Learned estimates of DFT results for real and hypothetical materials (not calculations).

When FeGe4AgGa2 (P4/mmm, no. 123) is calculated with ML-r2SCAN meta-GGA, the spin polarisation at Fermi level is -3 %.
When Al4SrO7 (C2/c, no. 15) is calculated with ML-r2SCAN meta-GGA, the isochoric specific heat at 298 K is 0.647 J/(g K).
When V3MgCu4NaO13 (P21/m, no. 11) is calculated with ML-r²SCAN+U, the Curie Weiss temperature is -16 K.
When MnLa3Si5 (P-62m, no. 189) is calculated with ML-r2SCAN meta-GGA, the lead of parallel spins over the best other order is 6 meV per magnetic atom.
We ran ML-r²SCAN+U on TiSr2N4 (Pna21, no. 33) and found that its elastic constant (C12) is 49 GPa.
When In3IrO6 (C2) is calculated with ML-r2SCAN meta-GGA, the magnetisation is 0.007 T.
When ordered Ge0.75Si0.25H (P3m1, no. 156) is calculated with ML-r²SCAN+rVV10, the formation energy with spin-orbit coupling is 0.07 eV/atom.
When Tl4Ba9I3Br13Cl6 (Pm, no. 6) is calculated with ML-r²SCAN+rVV10, the electron density of states mass is 1.21 m_e.
When Au6Ta6Zr (P6/mmm, no. 191) is calculated with ML-r2SCAN meta-GGA, the least unscreened plasma energy over polarisations is 2.57 eV.
When Sc3Er2Ge5 (Ibam, no. 72) is calculated with ML-r2SCAN meta-GGA, the permittivity at 633 nm (ε1) is 4.4.
We ran ML-r²SCAN with HSE06 band edges on an interstitial hydrogen atom (H(i)) in SrSnP2O8 (C2/c, no. 15) (at the defect's most favorable μ limit) (remark: further charges may be stable) and found that its formation energy with Fermi level at valence band top (charge 0) is 2.53 eV.
When ordered CaGa0.5In1.5 (P3m1, no. 156) is calculated with ML-r2SCAN meta-GGA, the Poisson ratio is 0.197.
When La2CuIn7 (P-4m2) is calculated with ML-r2SCAN meta-GGA, the resistivity times mean free path along best axis is 30.6 ×10⁻¹⁶ Ω m².
We ran ML-r²SCAN+rVV10 on P-1 HfZrO4(001) [baddeleyite (001)] on Fm-3m GeTe(100) and found that its shortest distance across is 1.97 Å.
We ran ML-r2SCAN meta-GGA on Sc3CuOs4F24 (Amm2) and found that its predicted least direct gap slope with log volume is 0.06 eV.
We ran ML-r2SCAN meta-GGA on SnIn2Ni9 (P4/mmm, no. 123) and found that its Debye temperature is 405 K.